Compound  Symmetry  Method  Remark  Result
La<sub>2</sub>AlZn<sub>2</sub>AgSnPd  R3m  ML-r2SCAN+rVV10  -  B/G 2.64
LaSi<sub>5</sub>Ni<sub>3</sub>IrRh  I4/mmm  ML-r2SCAN meta-GGA  -  RMS Fermi velocity 4.54 ×10⁵ m/s
CaRhSi  P4/nmm  ML-r2SCAN meta-GGA  -  visible transmittance T<sub>vis</sub> at a film thickness of 10 nm 34.9 %
Ba<sub>2</sub>Nb<sub>21</sub>Bi<sub>15</sub>Sb<sub>9</sub>  R-3m  ML-r2SCAN+rVV10  -  ε″ (interband, 1.25 eV) 23.0
La6Pd2C  P21/c  ML-r2SCAN meta-GGA  -  mass density 6.67 g/cm^3
SrHf(BO<sub>3</sub>)<sub>2</sub>  Cmm2  ML-r2SCAN meta-GGA  -  r2SCAN band gap without spin-orbit coupling 5.47 eV
Li21Ta2NbAs12  P-1  ML-r2SCAN shifted to the HSE06 gap  -  η<sub>max</sub> of an ideal 0.5 μm thick solar cell (direct transitions only) 25.0 %
Ca(111) on top of BaWO<sub>4</sub>(001), fit 4  -  ML-r2SCAN+rVV10 with HSE06 band edges  this method failed a lab check  p-type barrier height 5.65 eV
RaAgSF  P4/nmm  ML-HSE06 hybrid DFT  -  high-frequency polarizability α<sub>∞</sub> 11.0 Å³ per formula unit
Sr<sub>2</sub>Pd<sub>3</sub>MnGe<sub>2</sub>  P3m1  ML-r2SCAN meta-GGA  -  reflectance at 550 nm 47.1 %
TiV<sub>3</sub>O<sub>7</sub>  Pnma  ML-r2SCAN+U  -  electron DOS effective mass 6.0 mₑ
Sr2IrPdNa6  Fm-3m  ML-r2SCAN meta-GGA  -  ε″ (interband, 0.75 eV) 27.4